{"formula": "bcc Ta(110)/cubic CaSe(100) Schottky contact", "xc": "ML-r2SCAN+rVV10 with HSE06 band edges", "remark": "this method failed a lab check", "electron barrier [eV]": 0.24}
{"formula": "tetragonal CoSn₂(101)/tetragonal AcOBr(001) Schottky contact", "xc": "ML-r2SCAN+rVV10 with HSE06 band edges", "remark": "this method failed a lab check", "electron barrier [eV]": 1.86}
{"formula": "R-3c Ni3C(10-14) on P-4m2 AlInAs2(100) [zincblende (110)]", "xc": "ML-r2SCAN+rVV10 with HSE06 band edges", "remark": "this method failed a lab check", "electron barrier [eV]": 0.63}
{"formula": "cubic NiAl(110)/cubic BaO(100) Schottky contact", "xc": "ML-r2SCAN+rVV10 with HSE06 band edges", "remark": "this method failed a lab check", "electron barrier [eV]": 0.55}
{"formula": "orthorhombic Hf₃AlN(001)/orthorhombic InOF(100) Schottky contact", "xc": "ML-r2SCAN+rVV10 with HSE06 band edges", "remark": "this method failed a lab check", "electron barrier [eV]": -0.61}
{"formula": "hexagonal NbAu₂(10-10)/trigonal BaMg₂Bi₂(0001) Schottky contact", "xc": "ML-r2SCAN+rVV10 with HSE06 band edges", "remark": "this method failed a lab check", "electron barrier [eV]": 0.28}
{"formula": "rutile RuO₂(100)/tetragonal BiOCl(001) Schottky contact", "xc": "ML-r2SCAN+rVV10 with HSE06 band edges", "remark": "this method failed a lab check", "electron barrier [eV]": 0.68}
{"formula": "hexagonal Ti(10-11)/orthorhombic SrZnO₂(100) Schottky contact", "xc": "ML-r2SCAN+rVV10 with HSE06 band edges", "remark": "this method failed a lab check", "electron barrier [eV]": 0.55}